Surrogate-model predictions

compound & theory & remark & work of separation [J/m²] \\
\hline
fcc Au(100)/orthorhombic Nb$_5$B$_6$(010) & ML-r²SCAN+rVV10 & - & 3.7 \\
half-Heusler TmNiSb(110)/orthorhombic GeS(100) & ML-r²SCAN+rVV10 & - & 1.1 \\
hexagonal YB$_2$(10-11)/tetragonal ZnF$_2$(100) & ML-r²SCAN+rVV10 & this method failed a lab check: work of separation & 2.5 \\
P21/c Ba2TiO4(10-1) on P21/m ZrS3(001) & ML-r²SCAN+rVV10 & - & 0.5 \\
P-3m1 SiTe2(10-10) on Fm-3m Pt(100) & ML-r²SCAN+rVV10 & - & 2.9 \\
I4/m Ti5Se4(110) on Pbcn W2C(010) & ML-r²SCAN+rVV10 & - & 2.7 \\
film of Mg(0001) on KBr(001) & ML-r²SCAN+rVV10 & this method failed a lab check: a work of adhesion's change between two substrates & 0.2 \\
Heusler Co$_2$FeSi(110)/α-Ga(001) & ML-r²SCAN+rVV10 & - & 2.8 \\